# Machine-learning estimates for materials that may not exist (not calculations)

We ran ML-r²SCAN+rVV10 on CsAgZrSe₂S in P2₁/m and found that its predicted band gap is 0.66 eV.